These calculated values have been blurred a little, so none is exact

rutile SnO2 in P42/mnm, substitutional In on the Sn site directly beside substitutional Al on the Sn site / approximate HSE06 / pair binding energy (Al_Sn(0) + In_Sn(0) → Al_Sn–In_Sn(0)) 0.68 eV
monoclinic ZrO2, Hf atom occupying a Zr site next to a vacant O site / approximate HSE06 / binding energy of the +1 complex 0.22 eV